Learned estimates of DFT results (not calculations)

[ML-r2SCAN+rVV10 shifted to the HSE06 gap] Na4Mg3Cl10 (space group I4/mmm): α_dir(589 nm) = 0.0 per μm
[ML-r2SCAN+U shifted to the HSE06 gap] CaSrMn2O6 (space group P63/mmc): α_dir(589 nm) = 0.0 per μm
[ML-r2SCAN shifted to the HSE06 gap] Ga8BiAs7 (space group F-43m): α_dir(589 nm) = 10.5 per μm
[ML-r2SCAN+rVV10 shifted to the HSE06 gap] I3KAu2H6 (space group P-3m1): α_dir(589 nm) = 0.0 per μm